According to ML-DFT-r2SCAN, TaRe2Ti (Fm-3m) has a shear modulus of 123 GPa.